{"compound": "ScTeSe", "space_group": "F-43m", "method": "ML-r²SCAN", "lattice vibrational free energy at 100 K [meV per atom]": 17.9}
{"compound": "MgGa2Se2Te2", "space_group": "R-3m", "method": "ML-r²SCAN+rVV10", "lattice vibrational free energy at 100 K [meV per atom]": 21.5}
{"compound": "Ba₄Mo₃S₇", "space_group": "Fm-3m", "method": "ML-r²SCAN", "lattice vibrational free energy at 100 K [meV per atom]": 29.0}
{"compound": "Li₂CS₃", "space_group": "C2/c", "method": "ML-r²SCAN", "lattice vibrational free energy at 100 K [meV per atom]": 55.3}
{"compound": "CuZn₃₅O₃₆", "space_group": "P3m1", "method": "ML-r²SCAN", "lattice vibrational free energy at 100 K [meV per atom]": 57.1}
{"compound": "Cs₃Co(CN)₆", "space_group": "P-1", "method": "ML-r²SCAN", "lattice vibrational free energy at 100 K [meV per atom]": 87.1}
{"compound": "ordered GaSb₀.₅P₀.₅", "space_group": "P-4m2", "method": "ML-r²SCAN+rVV10", "lattice vibrational free energy at 100 K [meV per atom]": 31.4}
{"compound": "Ac₂CuS₄", "space_group": "P2₁/c", "method": "ML-r²SCAN", "lattice vibrational free energy at 100 K [meV per atom]": 25.0}
{"compound": "Cu₂CoO₃", "space_group": "Pmmn", "method": "ML-r²SCAN+U", "lattice vibrational free energy at 100 K [meV per atom]": 55.3}
{"compound": "Ra₃SrTh₃I₁₈Br₂", "space_group": "P3m1", "method": "ML-r²SCAN+rVV10", "lattice vibrational free energy at 100 K [meV per atom]": -1.7}
{"compound": "Sb2GaCrO6", "space_group": "R3", "method": "ML-r²SCAN+U", "lattice vibrational free energy at 100 K [meV per atom]": 62.2}
{"compound": "TaCl₅", "space_group": "Pnma", "method": "ML-r²SCAN+rVV10", "lattice vibrational free energy at 100 K [meV per atom]": 27.2}
{"compound": "HfSc4TcN2", "space_group": "C2/m", "method": "ML-r²SCAN", "lattice vibrational free energy at 100 K [meV per atom]": 46.4}
{"compound": "Sr₂DyAsO₆", "space_group": "P2₁/c", "method": "ML-r²SCAN", "lattice vibrational free energy at 100 K [meV per atom]": 58.6}
{"compound": "Na2ZrSi2O7", "space_group": "P-1", "method": "ML-r²SCAN", "lattice vibrational free energy at 100 K [meV per atom]": 78.2}
{"compound": "BaMg4Ge2", "space_group": "Cmmm", "method": "ML-r²SCAN", "lattice vibrational free energy at 100 K [meV per atom]": 25.2}